amorphous Se49Te33Ge18; ML-r2SCAN with HSE06's shift (remark: a learned potential made the glass; this method failed a lab check); predicted E_Tauc: 1.09 eV
amorphous Ti0.74Si0.17B0.09O1.26N0.47; ML-r2SCAN with HSE06's shift (remark: a learned potential made the glass; this method failed a lab check); predicted E_Tauc: 3.35 eV